| formula | symmetry | system | functional | lattice component of thermal conductivity (κl) [W/mK] |
|---|---|---|---|---|
| ordered Mg₀.₂₅Hg₀.₇₅As₄ | P1 | at 300 K | ML-r²SCAN+rVV10 | 0.50 |
| Ca₂Mg₂O₁₀S₂SbY | P2₁ | at 300 K | ML-DFT-r2SCAN | 1.92 |
| ordered Sn₀.₈Si₀.₂O₂ | P2₁ | at 300 K | ML-DFT-r2SCAN | 10.4 |
| O₄PV | Cmmm | at 300 K | ML-DFT-r2SCAN | 39 |
| GaRhI6 | R-3 | at 300 K | ML-DFT-r2SCAN | 1.09 |
| AlCdCrO₄ | Imma | at 300 K | ML-r²SCAN+U | 15.6 |
| CrLi₂Se₄ | I4̄2m | at 300 K | ML-r²SCAN+rVV10 | 1.54 |
| Au₄NiS₇Si₂ | Pm | at 300 K | ML-DFT-r2SCAN | 2.16 |
| OsSi4As4 | P1 | at 300 K | ML-DFT-r2SCAN | 29.1 |
| B₂La₄Li₁₂O₁₅ | C2/c | at 300 K | ML-r²SCAN+U | 1.84 |
| As₂O₁₃Zr₄ | C2 | at 300 K | ML-r²SCAN+rVV10 | 4.2 |
| CrIn₃Se₁₃Si₃Y₂ | P2₁/m | at 300 K | ML-r²SCAN+rVV10 | 0.72 |
| Ni₃O₈Ta₂ | Pbam | at 300 K | ML-DFT-r2SCAN | 10.4 |
| KNaS | P4/nmm | at 300 K | ML-r²SCAN+rVV10 | 2.73 |
| Nb7Ga4SbO26 | P21 | at 300 K | ML-DFT-r2SCAN | 4.1 |
| ordered Zn₀.₇₅Mg₀.₂₅Se | P4̄3m | at 300 K | ML-DFT-r2SCAN | 12.9 |
| La₃LuO₆ | P6̄m2 | at 300 K | ML-DFT-r2SCAN | 5.6 |
| CeAg2CAs2O6 | P-1 | at 300 K | ML-r²SCAN+U | 1.12 |
| NaTmGeO4 | Pnma | at 300 K | ML-DFT-r2SCAN | 5.1 |
| RbScZr2O6 | Aem2 | at 300 K | ML-DFT-r2SCAN | 4.7 |
| Ca₅ClO₁₂V₃ | P6₃/m | at 300 K | ML-DFT-r2SCAN | 1.20 |
| Ag₁₆Al₈BFe₇O₃₂ | Pmn2₁ | at 300 K | ML-DFT-r2SCAN | 2.06 |
| K₄O₅U | I4/m | at 300 K | ML-DFT-r2SCAN | 2.64 |
| Ba3Sr2Si2N6 | C2/c | at 300 K | ML-DFT-r2SCAN | 2.26 |